# Approximate values from a learned model for materials that may not exist (not calculations)

When the rhombohedral Sb(0001)/NbInO4(110) (I41/amd) interface is calculated with ML-r2SCAN+rVV10 with HSE06 band edges (remark: this method failed a lab check), the electron barrier is 0.8 eV.
We ran ML-r2SCAN+rVV10 with HSE06 band edges on the TaN(11-20) (P-62m)/cubic Cu3NbS4(100) interface (remark: this method failed a lab check) and found that its electron barrier is 1.9 eV.
We ran ML-r2SCAN+rVV10 with HSE06 band edges on the tetragonal Hf5Te4(110)/orthorhombic Au2O3(010) interface (remark: this method failed a lab check) and found that its electron barrier is 1.1 eV.
We ran ML-r2SCAN+rVV10 with HSE06 band edges on the cubic LuMg(111)/zinc-blende AlSb(110) interface (remark: this method failed a lab check) and found that its electron barrier is 0.9 eV.
We ran ML-r2SCAN+rVV10 with HSE06 band edges on the D03 LaMg3(100)/cubic CaSe(100) interface, fit 2 (remark: this method failed a lab check) and found that its electron barrier is 0.3 eV.
We ran ML-r2SCAN+rVV10 with HSE06 band edges on the hexagonal HfB2(0001)/cubic BaS(100) interface (remark: this method failed a lab check) and found that its electron barrier is 0.2 eV.
When the hexagonal WC(11-20)/perovskite YScO3(001) interface is calculated with ML-r2SCAN+rVV10 with HSE06 band edges (remark: this method failed a lab check), the electron barrier is 2.6 eV.
We ran ML-r2SCAN+rVV10 with HSE06 band edges on the cubic ScS(100)/TiRuSb(100) (F-43m) interface (remark: this method failed a lab check) and found that its electron barrier is 0.4 eV.
When the CsCl-type PrHg(111)/orthorhombic SrCaSn(100) interface is calculated with ML-r2SCAN+rVV10 with HSE06 band edges (remark: this method failed a lab check; 4f levels left out), the electron barrier is 0.2 eV.
We ran ML-r2SCAN+rVV10 with HSE06 band edges on the L12 ScRh3(110)/hexagonal MoSe2(0001) interface (remark: this method failed a lab check) and found that its electron barrier is 0.6 eV.
When the monoclinic TaAs2(100)/SiC(110) (F-43m) interface is calculated with ML-r2SCAN+rVV10 with HSE06 band edges (remark: this method failed a lab check), the electron barrier is 0.5 eV.
We ran ML-r2SCAN+rVV10 with HSE06 band edges on Fm-3m VN(100) on Fd-3m C(100) (remark: this method failed a lab check) and found that its electron barrier is 4.4 eV.
We ran ML-r2SCAN+rVV10 with HSE06 band edges on the fcc Pt(111)/antifluorite Li2O(111) interface (remark: this method failed a lab check) and found that its electron barrier is 5.2 eV.
We ran ML-r2SCAN+rVV10 with HSE06 band edges on the fcc Cu(111)/orthorhombic BaSiO3(001) interface, fit 2 (remark: this method failed a lab check) and found that its electron barrier is 2.7 eV.
When the cubic Mo3Ge(100)/cuprite Cu2O(111) interface is calculated with ML-r2SCAN+rVV10 with HSE06 band edges (remark: this method failed a lab check), the electron barrier is 0.9 eV.
When the antiperovskite Ti3InN(111)/hexagonal WS2(0001) interface is calculated with ML-r2SCAN+rVV10 with HSE06 band edges (remark: this method failed a lab check), the electron barrier is 0.6 eV.